Estimates from a network trained on simulations for known or invented materials.

We ran ML-r2SCAN+rVV10 on Hf0.42Si0.31Y0.27O1.865 glass (remark: a learned potential made the glass) and found that its Young's modulus is 111 GPa.
When SrHfGa4Sb7Os (P-6m2, #187) is calculated with ML-r²SCAN, the shear modulus is 34.6 GPa.
When Ge4H12FeN10S4 (P-1, #2) is calculated with ML-r2SCAN+rVV10, the mean electron effective mass is 2.11 m_e.
We ran ML-r2SCAN+rVV10 on single-layer SnSe on an As(01-12) electrode and found that its unrelaxed work of separation is 0.44 J/m².